{"compound": "MoSi2 (101) (I4/mmm) deposited on InSe (0001) (P63/mmc)", "method": "ML-r2SCAN+rVV10 with HSE06 band edges", "remark": "this method failed a lab check", "φ_Bn [eV]": 0.10}